PdRuMoO6 [P42nm] by ML-r²SCAN → shear modulus G 82 GPa